Estimated by a model fitted to DFT

With ML-estimated HSE06, we obtain for Lu on the In site next to a vacancy on the Zn sublattice (Lu_In–V_Zn) in monoclinic GaInO4Zn (P2/m) (ordered arrangement of the alloy atoms) a pairing energy (Lu_In^0 + V_Zn^1+ -> (Lu_In-V_Zn)^1+, energy released on pairing) of -0.05 eV.
With ML-predicted HSE06, we obtain for a K interstitial next to a Na interstitial (K_i–Na_i) in zinc-blende Si0.5Ge0.5 (ordered arrangement of the alloy atoms) a pairing energy (neutral defects, energy released on pairing) of 0.09 eV.
With ML-predicted HSE06, we obtain for Al on C's site next to Na on C's site in 3C-SiC (F-43m) a pairing energy (Al_C^0 + Na_C^0 -> (Al_C-Na_C)^0, energy released on pairing) of 1.68 eV.
Calculations on Ca on the Al site next to S on the O site (Ca_Al–S_O) in sapphire (Al2O3) with ML-estimated HSE06 yield a pairing energy (Ca_Al^1+ + S_O^4+ -> (Ca_Al-S_O)^5+, energy released on pairing) of 2.97 eV.
With ML-HSE06, we obtain for Ca on Si's site next to interstitial H in alpha-quartz SiO2 (P3221) a pairing energy (Ca_Si^0 + H_i^1+ -> (Ca_Si-H_i)^1+, energy released on pairing) of 2.03 eV.
Calculations on P on Ga's site next to Sn on Ga's site in wurtzite GaN (P63mc) with ML-predicted HSE06 yield a pairing energy (P_Ga^2+ + Sn_Ga^1+ -> (P_Ga-Sn_Ga)^3+, energy released on pairing) of -0.89 eV.
With surrogate HSE06, we obtain for Sb on Ti's site next to interstitial N in anatase TiO2 (I41/amd) a pairing energy (Fermi level at the conduction band minimum, energy released on pairing) of 0.18 eV.
With estimated HSE06, we obtain for Na on the Hf site next to a vacancy on the Hf sublattice (Na_Hf–V_Hf) in monoclinic HfO2 (P21/c) a pairing energy (Na_Hf^3- + V_Hf^4- -> (Na_Hf-V_Hf)^7-, energy released on pairing) of -1.63 eV.